Neural-network predictions for known or invented materials (not first-principles results):

formula & space group & case & functional & remark & result \\
\hline
Cs4MgBi2 & Pbca & Cs migration by the interstitial mechanism, charge: 2, path: the easiest & ML-r2SCAN+rVV10 on a learned potential's paths & - & activation energy for migration 0.17 eV \\
CaIn$_{2}$S$_{4}$ & Cccm & magnesium-for-indium substitution (Mg$_{In}$), defect formation energy minimized over growth conditions & ML-r2SCAN with HSE06 band edges & further charges may be stable & formation energy with the Fermi level at midgap 0.46 eV \\
Ag$_{2}$SiSe$_{3}$ & Cmc2$_{1}$ & - & ML-r2SCAN and r2SCAN+rVV10 & - & ε$_{s}$ 10.3 \\
ScTiGa$_{3}$CuSn$_{2}$ & P6$_{3}$/mmc & - & ML-r²SCAN & - & shear modulus G 48.0 GPa \\
SrMg$_{2}$As$_{2}$(10$\bar{1}$1) (P$\bar{3}$m1)/Ca$_{4}$Al$_{6}$O$_{13}$(100) (I$\bar{4}$3m) junction & - & - & ML-r2SCAN+rVV10 with HSE06 band edges & - & valence band step from Ca$_{4}$Al$_{6}$O$_{13}$ to SrMg$_{2}$As$_{2}$ 3.90 eV \\
NaGaSnTe$_{4}$ & I$\bar{4}$ & - & ML-r2SCAN+rVV10 & without LO-TO splitting & maximum zone-center phonon frequency (no LO-TO splitting) 222 cm⁻¹ \\
SrTiBi$_{5}$P$_{3}$Se$_{3}$O$_{16}$ & P1 & - & ML-r²SCAN & - & shear modulus G 24.6 GPa \\
Li$_{8}$CaMg$_{7}$P$_{8}$ & F$\bar{4}$3m & - & ML-HSE06 & - & predicted VBM–CBM gap 2.26 eV \\